Estimated by a model fitted to DFT

According to ML-predicted r2SCAN+rVV10, Ti2AlN(10-10) on BaAgP(10-10) (remark: this method failed a lab check: work of separation) has a work of separation per unit area of 0.76 J/m². At the ML-predicted r2SCAN+rVV10 level, Fe(100) on CoPt(001) shows a work of separation per unit area of 4.24 J/m². At the ML-predicted r2SCAN+rVV10 level, CoAl(110) on NaCl(001) (rock salt structure) (remark: this method failed a lab check: a work of adhesion's change between two substrates) shows an interface separation energy of 0.32 J/m². At the ML-predicted r2SCAN+rVV10 level, K(100) on CoSn(10-10) shows a work of separation per unit area of 1.07 J/m². According to ML-predicted r2SCAN+rVV10, Li(100) on Ba2ZrO4(001) (remark: this method failed a lab check: work of separation) has a work of separation per unit area of 0.78 J/m². At the ML-predicted r2SCAN+rVV10 level, V-ended V3Si(001) (A15 structure) covered by Ca(111) (remark: this method has passed no lab check, and failed one on pairs that react) shows an interface separation energy of 2.12 J/m². According to ML-predicted r2SCAN+rVV10, Im-3m Na(100) on Fm-3m Yb(100) has a work of separation per unit area of 0.72 J/m². According to ML-predicted r2SCAN+rVV10, Ag(100) on FeCo(110) has a work of separation per unit area of 2.75 J/m².